Estimates, from a fitted model

Columns: ML-estimated forbidden gap [eV]; ML-estimated fusion temperature [K]; ML-estimated heat conductivity [W/(m K)]; ML-estimated incompressibility [GPa]
Ca0.1Sr0.9Mg2P2 = 2.10 1800 5.2 55
Ga0.83In0.17As0.35P0.65 = 1.98 1400 7.8 79
TbCsTe2O6 = 3.54 1300 1.13 35.6
Ca0.6Pb0.4Se = 1.70 1500 1.17 47.6
Ti0.99Pd0.01Br4 = 2.89 320 0.87 7.0
TiK2SO6 = 3.31 1100 2.34 55
HfCs2Ag2S4 = 2.93 1300 0.57 24.8
Ag0.05Tl0.95BiP2S6 = 1.76 880 0.69 26.5